| crystal | space group | method | bulk modulus [GPa] |
|---|---|---|---|
| LaZr₂Ir₃PtCu₂ | P4/nmm | ML-r2SCAN meta-GGA | 164 |